ML-r2SCAN gives Na4Al3Si3O12F [P-43n, no. 218] a largest piezoelectric shear constant d of 5.1 pC/N.
ML-r2SCAN gives Dy2Ag2SeS3 [Cm, no. 8] a largest piezoelectric shear constant d of 7.2 pC/N.